Predictions of a model fitted to DFT for real and hypothetical materials (not calculations):

- amorphous Si59W27Ba14 oxynitride with 23% N: ML-r2SCAN+rVV10 (remark: a learned potential made the glass) Young's modulus 70 GPa
- half-Heusler LiAlGe, (110) surface plane: ML-r2SCAN+rVV10 work function 3.8 eV
- ordered Cs₀.₅K₀.₅InI₄ in R3̄, rhombohedral: ML-r2SCAN+rVV10 formation energy -1.0 eV/atom
- ordered Mg₀.₂₅Zn₀.₂₅Cd₀.₅S in P4̄2m, tetragonal, (112) surface plane: ML-DFT-r2SCAN surface energy 0.6 J/m2
- β-Al₀.₇₅Ga₁.₂₅O₃/β-AlGaO₃, strained to β-Al₁.₂₅In₀.₂₅Ga₀.₅O₃ (001): an ML model of a dielectric-dependent hybrid with spin–orbit coupling (remark: this method failed a lab check) hole barrier from the first layer into the second 0.1 eV
- AlB₁₂H₁₂ in P1̄, triclinic: ML-DFT-r2SCAN bulk modulus 11 GPa
- C₁₀H₁₂Cl₂SnO₆ in C2/c, monoclinic: ML-r2SCAN+rVV10 hole mass 8 m_e
- SnO2 in P42/mnm, interstitial Cl: an ML model of the study of a defect (r2SCAN, against HSE06's band edges) (remark: further charges may be stable) defect's formation energy in mid-gap, under the growth that favours it 6.4 eV
- Ru(0001)/calcite-structured MgCO₃(101̄4) interface: ML-r2SCAN+rVV10 with HSE06 band edges electron barrier 2.7 eV
- (UO2)2(C2O4)(OH)2·2H2O in P-1: ML-r2SCAN+rVV10 (remark: without LO-TO splitting) highest zone-center phonon 3609 cm-1
- Zn2NiWO6 in C2/c: ML-r2SCAN+U and HSE06 electronic permittivity 4.4
- La12ZrSb3P4Se7 in Fdd2: ML-DFT-r2SCAN plasma frequency 2.1 eV
- ZnInPTe in Pnma, orthorhombic: ML-DFT-r2SCAN electronic permittivity by r2SCAN 9
- Ge–Te–S glass (2 at.% Ge, 58 at.% Te and 40 at.% S): ML-r2SCAN with HSE06's shift (remark: a learned potential made the glass; this method failed a lab check) estimated Tauc gap 0.6 eV
- Ba₂ZrS₄(001) with a K₂S₃(110) overlayer: ML-r2SCAN+rVV10 (remark: this method failed a lab check) work of separation 0.4 J/m²
- Pt₃₅SiS₃₆ in Pmm2, orthorhombic: ML-DFT-r2SCAN shear modulus 35 GPa
- Y₃In₅O₁₂ in Ia3̄d, cubic, yttrium self-interstitial: ML-r2SCAN with HSE06 band edges (remark: further charges may be stable) transition level above valence band (+1/0) 3.6 eV
- titanium scandium oxide glass (Sc/(Ti+Sc) = 0.25): ML-r2SCAN+rVV10 (remark: a learned potential made the glass) Young's modulus 128 GPa
- crystalline HfNbC₂/a-HfO₂ stack, with 7 O/nm² at the interface: ML-DFT-r2SCAN (remark: a learned potential made the glass; this method failed a lab check) effective work function 3.8 eV
- ZnInGaTe₃S in P1, triclinic: ML-r2SCAN and r2SCAN+rVV10 static dielectric constant 11
- CsTi2FeBr3Cl5 in P3m1: ML-r2SCAN+U+rVV10 formation energy -1.6 eV/atom
- Na₃CaY₃Te₇ in R3m, rhombohedral: ML-DFT-HSE06 estimated band gap 1.7 eV
- SrLaO₆B in P2/m, monoclinic: ML-DFT-r2SCAN bulk modulus 83 GPa
- amorphous Sn70N30 oxide: ML-r2SCAN+rVV10 (remark: a learned potential made the glass) formation energy -1.6 eV/atom